# Machine-learning estimates for known or invented materials

Compound, Symmetry, Theory, Predicted onset above band gap [eV]
RaBiF5, C2/c, ML-r²SCAN shifted to the HSE06 gap with spin–orbit coupling, 0.083
CsAlSb, C2/m, ML-r²SCAN+rVV10 shifted to the HSE06 gap, 0.468
Ra2CuO2Cl, R3, ML-r²SCAN+rVV10 shifted to the HSE06 gap, 0.300
Ca2MgBr6, C2/m, ML-r²SCAN+rVV10 shifted to the HSE06 gap, 0.201
Ba6SnTa4O18, R-3m, ML-r²SCAN shifted to the HSE06 gap, 0.187
SrCrGeO6, P-31c, ML-r²SCAN+U shifted to the HSE06 gap, 0.147
Ba2MgH6, P-3m1, ML-r²SCAN shifted to the HSE06 gap, 0.394
Sr2MgSb2, P2_1/c, ML-r²SCAN+rVV10 shifted to the HSE06 gap, 0.325
K2Cu3S2Cl, R-3m, ML-r²SCAN shifted to the HSE06 gap with spin–orbit coupling, 0.095
I2GeTe3, Cmc21, ML-r²SCAN+rVV10 shifted to the HSE06 gap, 0.169
Fr4Rb2CaMn2Cl12, Fm-3m, ML-r²SCAN+U+rVV10 shifted to the HSE06 gap, 0.587
Ba4HfO6, R-3c, ML-r²SCAN shifted to the HSE06 gap, 0.152